Machine-learning estimates, not calculations

With ML-predicted r²SCAN+rVV10, we obtain for Ti₅Al₂C₃(0001) [R-3m] on an YMg(100) [Pm-3m] substrate a W_sep of 2.57 J m-2.